A fitted model's guesses for materials that may not exist

| Formula | Space group | Method | Remark | Result |
|---|---|---|---|---|
| FrFe₆Ag₃I₁₀Br₃ | P4̄2m, #111 | ML-r²SCAN+rVV10 | - | universal anisotropy index A^U 0.8 |
| Y3Ti2CuO9 | Fmmm | ML-r²SCAN+U and HSE06 | - | R (below E_g) 0.13 |
| Pm-3m TbHg(110) on P-1 In4Sn3O12(001) | - | ML-r²SCAN+rVV10 with HSE06 band edges | this method failed a lab check; 4f levels left out | hole barrier height 3.5 eV |
| BaCu₃SiPtS₂ | Cc, #9 | ML-HSE06 | - | predicted minimum direct band gap with spin-orbit coupling 0.8 eV |